At the ML-r2SCAN level, Au/V site exchange in Au₄V (space group I4/m, No. 87) (charge: 0) shows an energy to exchange two nearby atoms of 0.56 eV.
According to ML-r2SCAN, VSc₂N₃ (space group I4/mmm, No. 139) has an estimated band gap of 0.00 eV.
At the ML-r2SCAN level, CdPd₆Fe (space group P4/mmm, No. 123) shows a formation energy of -0.22 eV/atom.
At the ML-r2SCAN level, a-ZrO₂ with a crystalline Hf₃ZrN₄ overlayer (remark: a learned potential made the glass) shows a unrelaxed work of separation of 2.94 J/m².
At the ML-r²SCAN+rVV10 level, H₂₃Si₇₇ glass (2.191 g/cc) (remark: a learned potential made the glass) shows a Young's modulus of 92 GPa.
According to ML-HSE06 + spin-orbit coupling, the GaAs₀.₈₇₅Sb₀.₁₂₅/In₀.₁₂₅Al₀.₈₇₅P interface, strained to InP (001) (remark: this method failed a lab check) has a hole barrier from the first layer into the second of 0.84 eV.
At the ML-r2SCAN level, CrFeCe₃S₇ (space group C2, No. 5) shows a formation energy of -1.79 eV/atom.
At the ML-r²SCAN+U+rVV10 and HSE06 level, Cs3Cr2Cl9 (space group P63/mmc) shows an electronic permittivity of 2.97.
At the ML-r2SCAN level, Hf3CuSi3 (space group C2/m) shows a formation energy of -0.74 eV/atom.
According to ML-r2SCAN, Rh₂Ni₂Hf (space group I4/mmm, No. 139) has a resistivity at 300 K of 14.8 μΩ cm.
According to ML-r2SCAN, Mo₂ScC₃ (space group P4/mmm, No. 123) has a formation energy of -0.23 eV/atom.
According to ML-r2SCAN, Ti₃LiS₄ (space group P-3m1, No. 164) has an estimated band gap of 0.00 eV.